Estimates, from a fitted model

Columns: ML-estimated average volume per atom [Å³]; ML-estimated melting point [K]; ML-estimated thermal conductivity κ [W/(m K)]
Ca3C3Br2 = 20.8 1400 3.18
Os6Ba2S11 = 19.00 1600 3.19
Co2B3H8C6ClO6 = 11.60 590 3.14
BiZr2RbO6 = 14.77 1800 1.73
P4N2Cl3C4O4 = 18.26 450 3.10
Pr2Zn5Sn0.94Mg0.06 = 21.0 1300 11.9
NiSrPF = 16.74 1400 6.9
KSiBi0.1Ce0.9S4 = 25.4 1400 1.09